Machine-learning estimates, not calculations

Task: estimate the surrogate r2SCAN+rVV10 result for a MgCu2-type HfMo2(100)/B1 cadmium oxide (100) junction (remark: this method failed a lab check: work of separation).
Answer: work of separation 3.42 J m⁻²